Rough figures, taken from calculations and perturbed at random.

The transition level below conduction band (-1/-2) for a chlorine–chlorine defect pair (Cl_{O}–Cl_{O}) in cubic copper oxide (Cu2O) (Pn-3m), according to approximate HSE06 hybrid DFT, is about 0.06 eV.
Here the transition level below conduction band (0/-1) for S on As's site next to a vacancy of As in zinc-blende GaAs (F-43m) (remark: the host may rearrange around S_As–v_As(0); S_As–v_As(-1) can rearrange into a lower defect; the host may rearrange around S_As–v_As(-1); S_As–v_As can rearrange into a lower defect) is given by approximate HSE06 hybrid DFT as about -0.2 eV.
For reference, the approximate HSE06 hybrid DFT transition level below conduction band (+3/+2) for C on Al's site next to F on O's site in α-Al2O3 (R-3c) (remark: C_Al–F_O can rearrange into a lower defect) is 7.65 eV.
Using approximate HSE06 hybrid DFT, we find that the transition level below conduction band (+2/+1) for a vacancy–yttrium defect pair (V_{O}–Y_{La}) in hexagonal La2O3 is about 1.52 eV.
We consider a vacancy–hafnium defect pair (V_{O}–Hf_{Al}) in rhombohedral LaAlO3 (R-3c), for which the approximate HSE06 hybrid DFT transition level below conduction band (+2/+1) is about 1.7 eV.
With approximate HSE06 hybrid DFT, the transition level below conduction band (-2/-4) for F on O's site next to a vacancy of Sc in cubic Sc2O3 (Ia-3) (remark: at or just beyond a band edge in HSE06) is about -0.5 eV.
[approximate HSE06 hybrid DFT] The transition level below conduction band (-1/-3) for a hydrogen–tin defect pair (H_{i}–Sn_{Hf}) in monoclinic HfO2 is about 1.29 eV.
When Ga on Al's site next to interstitial H in α-Al2O3 (R-3c) (remark: some electrons of Ga_Al–H_i(-2) may be the host's own) is treated with approximate HSE06 hybrid DFT, the transition level below conduction band (-1/-2) is about 0.15 eV.
Next is a fluorine–carbon defect pair (F_{N}–C_{Ga}) in wurtzite GaN (P63mc), where approximate HSE06 hybrid DFT puts the transition level below conduction band (+3/+2) at about 1.12 eV.
Note that the approximate HSE06 hybrid DFT transition level below conduction band (+4/+3) for a copper–carbon defect pair (Cu_{i}–C_{O}) in α-Al2O3 (remark: C_O–Cu_i(+4) may not be converged; the host may rearrange around C_O–Cu_i(+3); a level of C_O–Cu_i may be missing) is about 5.96 eV.
We report the approximate HSE06 hybrid DFT transition level below conduction band (0/-1) for a boron-for-silicon substitution (B_{Si}) in 4H-SiC as 2.4 eV.
The approximate HSE06 hybrid DFT result for the transition level below conduction band (+3/+2) of a hydrogen–nitrogen defect pair (H_{i}–N_{O}) in beta-Ga2O3 is about 3.3 eV.
Using approximate HSE06 hybrid DFT, we find that the transition level below conduction band (0/-1) for a hafnium-for-silicon substitution (Hf_{Si}) in beta-Si3N4 is 1.21 eV.
In the case of an oxygen self-interstitial (O_{i}) in α-Al2O3 (R-3c), the transition level below conduction band (0/-2) from approximate HSE06 hybrid DFT is about 3.67 eV.
Estimated transition level below conduction band (-1/-2) for a vacancy–aluminum defect pair (V_{B}–Al_{B}) in h-BN (P63/mmc) (remark: Al_B–v_B(-2) has rearranged away from the named sites) (approximate HSE06 hybrid DFT): about 2.58 eV.
Approximate HSE06 hybrid DFT transition level below conduction band (0/-1) for a vacancy–lanthanum defect pair (V_{O}–La_{Hf}) in monoclinic HfO2 (P21/c): 1.03 eV.
The predicted transition level below conduction band (+1/0) for a beryllium–boron defect pair (Be_{B}–B_{N}) in hexagonal BN (remark: B_N–Be_B(+1) may not be converged), using approximate HSE06 hybrid DFT, is 3.30 eV.
Q: What is the approximate HSE06 hybrid DFT transition level below conduction band (0/-1) for a vacancy–niobium defect pair (V_{Mo}–Nb_{Mo}) in 2H-MoS2 (P63/mmc)? A: 0.68 eV.
